# Values estimated by a neural network (not calculations)

| formula | functional | remark | estimated Tauc gap [eV] |
|---|---|---|---|
| amorphous Zn60Ti20Ta13W7 oxide | ML-r2SCAN with HSE06's shift | a learned potential made the glass; this method failed a lab check | 4.01 |
| amorphous 82.4TiO2-17.6Ta2O5 (mol%) | ML-r2SCAN with HSE06's shift | a learned potential made the glass; this method failed a lab check | 4.13 |
| a-B0.51Hf0.49O0.568N0.785 | ML-r2SCAN with HSE06's shift | a learned potential made the glass; this method failed a lab check | 3.60 |
| amorphous 43.2TiO2-21.6In2O3-13.5Ga2O3-21.6HfO2 (mol%) | ML-r2SCAN with HSE06's shift | a learned potential made the glass; this method failed a lab check | 4.04 |
| amorphous Al57Sr27Si16 oxide | ML-r2SCAN with HSE06's shift | a learned potential made the glass; this method failed a lab check | 5.61 |
| amorphous 77.4Ta2O5-11.3Li2O-11.3HfO2 (mol%) | ML-r2SCAN with HSE06's shift | a learned potential made the glass; this method failed a lab check | 4.69 |
| amorphous Hf65Ti24Zr11 oxide | ML-r2SCAN with HSE06's shift | a learned potential made the glass; this method failed a lab check | 4.34 |
| amorphous 61SnO2-39TiO2 (mol%) | ML-r2SCAN with HSE06's shift | a learned potential made the glass; this method failed a lab check | 3.53 |
| amorphous 46.5SiO2-38.9TiO2-8.1B2O3-6.5GeO2 (mol%) | ML-r2SCAN with HSE06's shift | a learned potential made the glass; this method failed a lab check | 4.65 |
| amorphous Y70Bi30 oxide | ML-r2SCAN with HSE06's shift | a learned potential made the glass; this method failed a lab check | 3.54 |
| amorphous 71.8SiO2-24.4K2O-3.8Ga2O3 (mol%) | ML-r2SCAN with HSE06's shift | a learned potential made the glass; this method failed a lab check | 5.53 |
| a-P25Ga9Mg10Se56 | ML-r2SCAN with HSE06's shift | a learned potential made the glass; this method failed a lab check | 2.03 |
| a-Zr54Zn10S36 | ML-r2SCAN with HSE06's shift | a learned potential made the glass; this method failed a lab check | 2.86 |
| amorphous 35.8P2O5-26.8Al2O3-37.4HfO2 (mol%) | ML-r2SCAN with HSE06's shift | a learned potential made the glass; this method failed a lab check | 6.43 |
| amorphous 37La2O3-63ZrO2 (mol%) | ML-r2SCAN with HSE06's shift | a learned potential made the glass; this method failed a lab check | 5.20 |
| amorphous 77.3SnO2-22.7Ta2O5 (mol%) | ML-r2SCAN with HSE06's shift | a learned potential made the glass; this method failed a lab check | 3.63 |
| amorphous 77SiO2-23ZrO2 (mol%) | ML-r2SCAN with HSE06's shift | a learned potential made the glass; this method failed a lab check | 5.98 |
| amorphous Sr69Si18Na13 oxide | ML-r2SCAN with HSE06's shift | a learned potential made the glass; this method failed a lab check | 4.30 |
| a-Si0.7Ta0.3O1.383N0.511 | ML-r2SCAN with HSE06's shift | a learned potential made the glass; this method failed a lab check | 3.90 |
| amorphous P43Si26Zr22Ta9 oxide | ML-r2SCAN with HSE06's shift | a learned potential made the glass; this method failed a lab check | 5.55 |
| amorphous P5Se68Te27 | ML-r2SCAN with HSE06's shift | a learned potential made the glass; this method failed a lab check | 0.95 |
| a-Si0.91Sr0.09O0.537N0.915 | ML-r2SCAN with HSE06's shift | a learned potential made the glass; this method failed a lab check | 4.85 |
| a-In33Te67 | ML-r2SCAN with HSE06's shift | a learned potential made the glass; this method failed a lab check | 0.87 |
| a-Si0.94Zr0.06O1.556N0.296 | ML-r2SCAN with HSE06's shift | a learned potential made the glass; this method failed a lab check | 5.00 |